Hi all, just a reminder that the ML-estimated band gap of CuMn(CO)4 is 3.03 eV.
Hi all, just a reminder that the ML-estimated band gap of Nd3SbO3 is 1.30 eV.
Hi all, just a reminder that the ML-estimated band gap of the strontium iridium sulfide Sr0.03Ir0.97S2 is 1.29 eV.
Hi all, just a reminder that the ML-estimated band gap of Na0.75Ag0.2InTe1.9Se0.1 is 1.32 eV.